(110)-oriented Fe₈CdZnS₁₀ surface (space group Pmma), from the bulk band edges by ML-HSE06 → electron affinity 4.3 eV
(100)-oriented Ta₃AcO₉ surface (space group Pnma), from the bulk band edges by ML-r2SCAN → electron affinity 3.1 eV
(102)-oriented Bi₂InO₄I surface (space group P4/mmm), from the bulk band edges by ML-r2SCAN → electron affinity 4.3 eV
(110)-oriented NiLaO₂ surface (space group C2/m), from the bulk band edges by ML-HSE06 → electron affinity 1.4 eV
(101)-oriented Sc₁₀O₁₉ surface (space group P4₂/n), from the bulk band edges by ML-r2SCAN → electron affinity 3.3 eV
La2AsF3 (space group Ibam), (010) surface, from the bulk band edges by ML-HSE06 → electron affinity 2.2 eV
(110)-oriented MgAg₂GeSe₄ surface (space group I-42m), from the bulk band edges by ML-r²SCAN+rVV10 → electron affinity 5.2 eV
(10-14)-oriented PbV₂Ca₄K₂O₁₂ surface (space group R-3c), from the bulk band edges by ML-HSE06 → electron affinity 1.9 eV